Estimates, from a fitted model

Columns: ML-estimated band gap energy [eV]; ML-estimated mean atomic volume [Å³ per atom]
GeSeO, 3.0, 22
CaSe₀.₆S₀.₄, 4.0, 25
Cu6GdS5F, 1.4, 16.2
MgGeAs2, 1.5, 24
P₀.₂₅As₀.₇₅S, 2.3, 25
KLuSiTe₄, 1.5, 34
Rb2Hg3S4, 2.6, 27
K2Hf2Sc2Al2S11, 2.4, 23